| formula | space group | case | theory | remark | result |
|---|---|---|---|---|---|
| manganese platinum sulfide (MnPt2S6) | No. 12 | at a temperature of 300 K | ML-r2SCAN+rVV10 | - | isotopically pure lattice thermal conductivity 37 W/(m K) |
| FeCo2Ga deposited on zinc oxide (0001) | - | - | ML-r2SCAN with HSE06 band edges | this method failed a lab check | barrier height ΦBn 0.08 eV |
| MgRhSbSn | No. 216 | - | ML-r²SCAN | - | bare plasma frequency ωpl 4.81 eV |
| Ba3Cu3(AsO4)4 | No. 5 | - | ML-r²SCAN | - | average electron effective mass 15.7 m_e |